| Formula | Space group | Case | Method | Phonon thermal conductivity of the isotopically pure crystal [W m⁻¹ K⁻¹] |
|---|---|---|---|---|
| Ge3H19C9N3O4 | R3m | at 300 K | ML-r2SCAN meta-GGA | 1.54 |